{"formula": "amorphous TiO1.71N0.19–4H-SiC interface", "xc": "ML-r²SCAN with hybrid band edges", "remark": "a learned potential made the glass; this method failed a lab check", "conduction band offset (Ti1O1.71N0.19 minus 4H-SiC) [eV]": -0.6}
{"formula": "SnI2 (2L)", "xc": "ML-r²SCAN+rVV10", "remark": "this method failed a lab check", "separation energy per unit area [J m⁻²]": 0.19}
{"formula": "NaLi2TaO4", "sg": "C2", "xc": "ML-r²SCAN", "average electron effective mass [m₀]": 1.6}
{"formula": "CuZn(110)/antifluorite-structured Li2O(111)", "xc": "ML-r²SCAN+rVV10 with HSE06 band edges", "n-type SBH [eV]": 5.2}
{"formula": "V5CrSi2", "sg": "P-4m2", "xc": "ML-r²SCAN+rVV10", "formation energy [eV/atom]": -0.5}
{"formula": "palladium sulfide", "sg": "P4_2/m", "xc": "ML-r²SCAN", "remark": "without LO-TO splitting", "highest phonon wavenumber at q = 0 (without LO–TO splitting) [cm-1]": 392}
{"formula": "RbBi", "sg": "P4/nmm", "xc": "ML-r²SCAN", "room-temperature resistivity [μΩ cm]": 66}
{"formula": "Hf8Mg4Mo3Au9", "sg": "P4/mmm", "xc": "ML-r²SCAN", "predicted bandgap energy [eV]": 0.0}
{"formula": "CaLaB12", "sg": "Fm-3m", "case": "neutral Ca vacancy (VCa), Ca-rich chemical potentials", "xc": "ML-r²SCAN", "E_form [eV]": 3.7}
{"formula": "BaTl2S2", "sg": "I4_1/amd", "case": "(101) facet, from the bulk band edges", "xc": "ML-r²SCAN+rVV10", "valence band maximum below the vacuum level [eV]": 4.4}
{"formula": "amorphous SiZrOxNy (Si:Zr = 95:5, O:N = 70:30)", "xc": "ML-r²SCAN+rVV10", "remark": "a learned potential made the glass", "formation energy E_f [eV/atom]": -2.3}
{"formula": "Zn2NiV2O8", "sg": "C2/m", "xc": "ML-r²SCAN+U", "rigidity modulus [GPa]": 49}
{"formula": "InGaP (43.75% In)–ZnMgSe (81.25% Zn) heterointerface, (001) orientation, at the in-plane lattice constant of GaAs", "xc": "ML-HSE06 + SOC", "remark": "this method failed a lab check", "valence-band offset (In0.4375Ga0.5625P minus Zn0.8125Mg0.1875Se) [eV]": 0.6}
{"formula": "amorphous B42Si39Ni19 oxide", "xc": "ML-r²SCAN+rVV10", "remark": "a learned potential made the glass", "Young's modulus of elasticity [GPa]": 45}
{"formula": "Ba2ZnO2Cl2", "sg": "Cmce", "xc": "ML-HSE", "predicted bandgap energy [eV]": 4.5}
{"formula": "amorphous Si-H-C (12 at.% H and 9 at.% C, balance Si, density 1.978 g/cm³)", "xc": "ML-r²SCAN+rVV10", "remark": "a learned potential made the glass", "Young's modulus of elasticity [GPa]": 86}
{"formula": "SrAg2O2", "sg": "I4_1/amd", "xc": "ML-r²SCAN", "static k value": 19}
{"formula": "amorphous Zn0.55Ge0.23Ga0.22O1.34", "xc": "ML-r²SCAN+rVV10", "remark": "a learned potential made the glass", "Young's modulus of elasticity [GPa]": 87}
{"formula": "Zn17Co7GeIr12", "sg": "R3m", "xc": "ML-r²SCAN", "rigidity modulus [GPa]": 73}
{"formula": "amorphous Si44Ni31Hf25 oxide", "xc": "ML-r²SCAN+rVV10", "remark": "a learned potential made the glass", "Young's modulus of elasticity [GPa]": 90}
{"formula": "FeNiSb6", "sg": "Pn-3", "case": "(111) facet", "xc": "ML-r²SCAN", "specific surface energy [J m⁻²]": 0.8}
{"formula": "W3Mo2Bi2", "sg": "I4/mmm", "case": "(001) surface", "xc": "an ML model of the study of adsorption in HSE06 (starting from r²SCAN's structures)", "NH3 adsorption energy (HSE06) [eV]": -0.1}
{"formula": "BaCu2Si3", "sg": "Cmcm", "xc": "ML-r²SCAN", "room-temperature resistivity [μΩ cm]": 32}
{"formula": "Pnma NiSi(001) on R-3c InF3(01-12)", "xc": "ML-r²SCAN+rVV10 with HSE06 band edges", "remark": "this method failed a lab check", "n-type SBH [eV]": 0.7}